Values estimated by a neural network for real and hypothetical materials (not simulated directly).

ML-r²SCAN predicts that Ti4AgCo5 in P4/mmm has a shear modulus G of 77 GPa.